Predictions of a model fitted to DFT for possibly hypothetical materials (not simulated directly):

We ran ML-BEEF-vdW, on RPBE's structures on hexagonal Y₄Si₃Tc₂C(10-12) (P6₃/mmc) and found that its E_ads of CO (BEEF-vdW) is -2.22 eV.